Approximate values from a learned model for known or invented materials.

[ML-DFT-r2SCAN] amorphous Fe34Ni22B44 (at.%) (remark: a learned potential made the glass): formation energy per atom = -0.05 eV atom⁻¹